A dilute solid solution of selenium in bcc Al was studied in ML-DFT-r2SCAN, where its enthalpy of dissolution of the solute from its elemental form equals 1.01 eV. Within ML-DFT-r2SCAN, a dilute solid solution of nickel in Ir (#225) is found to have an enthalpy of dissolution of the solute from its elemental form of 0.22 eV.